ScTlFr2F6 (space group Fm-3m) was studied in ML-r2SCAN, where its electron density-of-states effective mass equals 4 m_0. N at the Te position (NTe) in CoGeTe (space group Pbca) was studied in ML-r2SCAN with HSE06 band edges (remark: further charges may be stable), where its E_CBM - E(-/0) equals 0.5 eV.